Estimated by a model fitted to DFT

[ML-estimated HSE06] InGaZnO4 in P2/m, V_Ga-V_Zn complex, an ordered alloy (remark: shallow levels aren't counted): transition level above valence band (-2/-4) = 2.34 eV
[estimated HSE06] zinc-blende SiGe in F-43m, Be atom at an interstitial site beside the Si vacancy, an ordered alloy: association energy for v_Si(-1) + Be_i(+2) → v_Si–Be_i(+1) = 1.87 eV
[ML-HSE06] wurtzite ZnO, N_i interstitial beside B substituting for Zn: charge-conserving binding energy for B_Zn(+1) + N_i(+2) → B_Zn–N_i(+3) = 0.19 eV
[ML-estimated HSE06] monoclinic ZrO2 in P21/c, first-neighbour pair formed by Ta substituting for Zr and K occupying one Zr site: charge-conserving binding energy for K_Zr(-1) + Ta_Zr(+1) → K_Zr–Ta_Zr(0) = 0.43 eV
[surrogate HSE06] β-Si3N4, nearest-neighbor pair of a K_i interstitial and a Ta_Si substitution: complex binding energy, Ta_Si(-1) + K_i(-1) → Ta_Si–K_i(-2) = 1.61 eV
[ML-HSE06] rock-salt MgO, empty Mg lattice site next to a vacant Mg site (remark: shallow levels aren't counted): transition level above valence band (-1/-2) = 1.35 eV
[surrogate HSE06] hexagonal GaN, Mn at an interstitial site paired with one Fe atom in place of a host Ga atom at nearest-neighbour distance: binding energy (positive if they attract) (Fe_Ga(0) + Mn_i(+1) → Fe_Ga–Mn_i(+1)) = 0.99 eV
[surrogate HSE06] wurtzite AlN in P63mc, K on Al's site next to interstitial Cl (remark: shallow levels aren't counted): transition level above valence band (+1/0) = 1.22 eV
[estimated r2SCAN] wurtzite BeO, In_Be + V_Be complex in the -3 charge state: rate-limiting migration barrier = 2.22 eV
[surrogate r2SCAN] Al2O3, I_int^+1, corundum: kinetic barrier to long-range diffusion = 1.6 eV
[ML-predicted HSE06] β-Ga2O3, first-neighbour pair formed by substitutional Mo on the Ga site and one In atom in place of a host Ga atom: binding energy (positive if they attract) (Fermi level at mid-gap) = -0.01 eV
[ML-predicted HSE06] zinc-blende GaAs, first-neighbour pair formed by an extra F atom between lattice sites and La occupying one Ga site (remark: shallow levels aren't counted): thermodynamic +1/-1 level above the valence band = 0.19 eV
[surrogate HSE06] monoclinic HfO2 in P21/c, O monovacancy as a nearest neighbour of the Na-on-Hf substitution (remark: shallow levels aren't counted): +1/-1 ionization level above the VBM = 1.2 eV
[ML-HSE06] α-quartz SiO2, aluminum in place of one silicon atom paired with strontium replacing a silicon atom (remark: shallow levels aren't counted): ε(-2/-3) above the valence band maximum = 4.8 eV
[ML-predicted HSE06] tetragonal SrTiO3 in I4/mcm, P on the Sr sublattice paired with substitutional C on the Sr site at nearest-neighbour distance (remark: shallow levels aren't counted): E(+5/+3) − E_VBM = 1.78 eV
[ML-estimated HSE06] TiO2 in P42/mnm, interstitial W diffusion, rutile, charge +3: kinetic barrier to long-range diffusion = 2.03 eV
[ML-predicted HSE06] 3C-SiC in F-43m, interstitial H atom adjacent to S on the C sublattice (remark: shallow levels aren't counted): +3/+1 level relative to the VBM = 0.58 eV
[ML-predicted HSE06] 2H-MoS2 in P63/mmc, interstitial Co atom next to interstitial N (remark: shallow levels aren't counted): ε(+2/+1) above the valence band maximum = 0.11 eV
[estimated HSE06] diamond cubic Si in Fd-3m, complex of substitutional Pd on the Si sublattice and Te in place of one Si atom (remark: shallow levels aren't counted): +2/+1 thermodynamic level (from VBM) = 0.25 eV
[surrogate r2SCAN] Cu2O, interstitial Ga atom with charge +3, cuprite: migration enthalpy = 0.55 eV
[ML-estimated HSE06] HfZrO4 in Pc, nearest-neighbour pair of a single Y atom replacing Hf and the Sc_Hf substitutional defect, an ordered alloy (remark: shallow levels aren't counted): (0/-2) level measured from the valence band maximum = 1.18 eV
[ML-estimated HSE06] rutile SnO2, Sn vacancy next to a Cr_i interstitial (remark: shallow levels aren't counted): thermodynamic +2/+1 level above the valence band = 1.01 eV
[ML-predicted HSE06] bixbyite In2O3, complex of a single Si atom replacing In and a single Ga atom replacing O at nearest-neighbour separation: energy gain upon Ga_O(+5) + Si_In(+1) → Ga_O–Si_In(+6) = 0.02 eV
[ML-HSE06] hexagonal La2O3, single Ga atom replacing La paired with the Ta_La substitutional defect at nearest-neighbour distance (remark: shallow levels aren't counted): E(-1/-2) − E_VBM = 4.64 eV
[estimated HSE06] hafnon, HfSiO4, Ti occupying one Si site directly beside Zn occupying one Hf site (remark: shallow levels aren't counted): energy of the 0/-1 transition above the valence band top = 1.06 eV
[ML-predicted HSE06] zinc-blende CdTe, nearest-neighbor pair of interstitial beryllium and bromine replacing a tellurium atom: binding energy of the pair in charge state +1 = 0.4 eV
[ML-HSE06] cubic ZnS, missing Zn atom beside a Hf_Zn substitution (remark: shallow levels aren't counted): location of ε(+1/0) above the valence band edge = 0.24 eV
[estimated HSE06] zinc-blende InP, Li at an In site paired with substitutional O on the P sublattice: pair binding energy at total charge -1 = 1.41 eV
[estimated HSE06] hexagonal BN, Be_B-Hf_B complex: binding energy, neutral complex from neutral partners = 4.61 eV